Formula & Symmetry & System & Functional & Workfunction [eV] \\
\hline
TiTaOs$_{4}$Al$_{2}$ & P4/mmm & (112) surface & ML-r2SCAN & 4.80 \\
Co7Pd3 & C2/m & (31-1) surface & ML-r2SCAN+rVV10 & 4.84 \\
RbTa2Te4 & C2/m & (201) surface & ML-r2SCAN & 3.85 \\
K$_{3}$SnO & Pm$\bar{3}$m & (110) surface & ML-r2SCAN+rVV10 & 1.82 \\